# ML estimates for known or invented materials (not simulated directly)

a-Mg–Zn–Si–O (17 at.% Mg, 14 at.% Zn, 12.7 at.% Si and 56.3 at.% O) by ML-r²SCAN+rVV10 (remark: a learned potential made the glass) => formation energy -2.59 eV/atom
a-Sn–Sr–O (27 at.% Sn, 9.5 at.% Sr and 63.5 at.% O) by ML-r²SCAN+rVV10 (remark: a learned potential made the glass) => formation energy -2.05 eV/atom
a-SiB:H (25 at.% Si, 63 at.% B and 12 at.% H, 1.849 g/cm3) by ML-r²SCAN+rVV10 (remark: a learned potential made the glass) => formation energy 0.26 eV/atom
amorphous CaCoZr alloy (atomic ratio Ca:Co:Zr = 53:30:17) by ML-r²SCAN (remark: a learned potential made the glass) => formation energy 0.13 eV/atom
amorphous Ni69Ag31 by ML-r²SCAN (remark: a learned potential made the glass) => formation energy 0.32 eV/atom
a-Zn–Sn–Ga–O (33.3 at.% Zn, 8.1 at.% Sn, 3.6 at.% Ga and 55 at.% O) by ML-r²SCAN+rVV10 (remark: a learned potential made the glass) => formation energy -1.64 eV/atom
a-CaAsSbS (atomic ratio Ca:As:Sb:S = 15:11:9:65) by ML-r²SCAN+rVV10 (remark: a learned potential made the glass) => formation energy -0.52 eV/atom
a-Ti–Hf–B–O (17.7 at.% Ti, 8.3 at.% Hf, 8.7 at.% B and 65.2 at.% O) by ML-r²SCAN+rVV10 (remark: a learned potential made the glass) => formation energy -3.22 eV/atom
a-NiGaN (atomic ratio Ni:Ga:N = 85:8:7) by ML-r²SCAN (remark: a learned potential made the glass) => formation energy 0.05 eV/atom
amorphous C88Y12 oxide by ML-r²SCAN+rVV10 (remark: a learned potential made the glass) => formation energy -2.36 eV/atom
a-PbHfGeSe (atomic ratio Pb:Hf:Ge:Se = 43:6:15:36) by ML-r²SCAN+rVV10 (remark: a learned potential made the glass) => formation energy -0.37 eV/atom
amorphous Si54Al46 oxynitride with 25% N by ML-r²SCAN+rVV10 (remark: a learned potential made the glass) => formation energy -2.52 eV/atom
a-Y–Hf–Al–Si–O (12.9 at.% Y, 10.7 at.% Hf, 8.5 at.% Al, 4.8 at.% Si and 63.1 at.% O) by ML-r²SCAN+rVV10 (remark: a learned potential made the glass) => formation energy -3.58 eV/atom
a-Si–Al–B–O–N (23.2 at.% Si, 10.9 at.% Al, 2.2 at.% B, 59.3 at.% O and 4.5 at.% N) by ML-r²SCAN+rVV10 (remark: a learned potential made the glass) => formation energy -2.82 eV/atom
amorphous CuLaAuHf alloy (atomic ratio Cu:La:Au:Hf = 50:24:22:4) by ML-r²SCAN (remark: a learned potential made the glass) => formation energy -0.31 eV/atom
a-Hf–Sc–O (29.6 at.% Hf, 4.4 at.% Sc and 65.9 at.% O) by ML-r²SCAN+rVV10 (remark: a learned potential made the glass) => formation energy -3.75 eV/atom
amorphous Mg64P14Fe22 by ML-r²SCAN (remark: a learned potential made the glass) => formation energy -0.07 eV/atom
a-Si–Al–Zr–B–O–N (28 at.% Si, 5.2 at.% Al, 4.8 at.% Zr, 2 at.% B, 27 at.% O and 33 at.% N) by ML-r²SCAN+rVV10 (remark: a learned potential made the glass) => formation energy -1.93 eV/atom
a-InGeSe (atomic ratio In:Ge:Se = 20:38:42) by ML-r²SCAN+rVV10 (remark: a learned potential made the glass) => formation energy -0.21 eV/atom
a-In–Zn–Ge–O (23.7 at.% In, 12.9 at.% Zn, 5 at.% Ge and 58.4 at.% O) by ML-r²SCAN+rVV10 (remark: a learned potential made the glass) => formation energy -1.72 eV/atom
a-Zr–Ti–La–O (18.6 at.% Zr, 12.2 at.% Ti, 3 at.% La and 66.2 at.% O) by ML-r²SCAN+rVV10 (remark: a learned potential made the glass) => formation energy -3.57 eV/atom
a-InSbSe (atomic ratio In:Sb:Se = 12:32:56) by ML-r²SCAN+rVV10 (remark: a learned potential made the glass) => formation energy -0.28 eV/atom
a-PNH (atomic ratio P:N:H = 71:6:23, 1.175 g/cm3) by ML-r²SCAN+rVV10 (remark: a learned potential made the glass) => formation energy 0.08 eV/atom
a-WNOH (atomic ratio W:N:O:H = 38:27:5:30, 2.528 g/cm3) by ML-r²SCAN+rVV10 (remark: a learned potential made the glass) => formation energy -0.17 eV/atom
a-Si–La–O–N (29.8 at.% Si, 9.9 at.% La, 32 at.% O and 28.3 at.% N) by ML-r²SCAN+rVV10 (remark: a learned potential made the glass) => formation energy -2.25 eV/atom
amorphous Zr47Hf37La16 oxynitride with 19% N by ML-r²SCAN+rVV10 (remark: a learned potential made the glass) => formation energy -3.30 eV/atom
a-Ge–Ca–O (30.8 at.% Ge, 3.8 at.% Ca and 65.4 at.% O) by ML-r²SCAN+rVV10 (remark: a learned potential made the glass) => formation energy -1.85 eV/atom
a-Ba–Si–Al–O–N (21 at.% Ba, 13 at.% Si, 10.7 at.% Al, 39.8 at.% O and 15.5 at.% N) by ML-r²SCAN+rVV10 (remark: a learned potential made the glass) => formation energy -2.61 eV/atom
a-Al–Ge–B–O (19.8 at.% Al, 13.1 at.% Ge, 4.5 at.% B and 62.6 at.% O) by ML-r²SCAN+rVV10 (remark: a learned potential made the glass) => formation energy -2.53 eV/atom
a-La–Al–O–N (30.1 at.% La, 15.5 at.% Al, 26.7 at.% O and 27.8 at.% N) by ML-r²SCAN+rVV10 (remark: a learned potential made the glass) => formation energy -2.42 eV/atom
a-SiO (atomic ratio Si:O = 76:24, 2.417 g/cm3) by ML-r²SCAN+rVV10 (remark: a learned potential made the glass) => formation energy -0.66 eV/atom
amorphous S67Zn33 oxide by ML-r²SCAN+rVV10 (remark: a learned potential made the glass) => formation energy -1.81 eV/atom